Neural-network predictions (not first-principles results).

Compound; Space group; Method; Conduction band spin-splitting energy [meV]
Ca6TeSe3S2; C2/m, monoclinic; ML-r2SCAN with spin–orbit coupling; 0.0
NaCuZrSe2S; Cmcm, orthorhombic; ML-r2SCAN with spin–orbit coupling; 0.0
AgMnPdO4; Imma, orthorhombic; ML-r2SCAN with spin–orbit coupling; 0.0
CsTa3O8; P21/c; ML-r2SCAN with spin–orbit coupling; 0.0
Ba2ZrSnO6; Fm-3m, cubic; ML-r2SCAN with spin–orbit coupling; 0.0
SrCaSi; Pnma, orthorhombic; ML-r2SCAN with spin–orbit coupling; 0.0
Rb3Ga3Te2S12; Ia-3d, cubic; ML-r2SCAN with spin–orbit coupling; 0.0
Sb2W2O9; Pbcn, orthorhombic; ML-r2SCAN with spin–orbit coupling; 0.0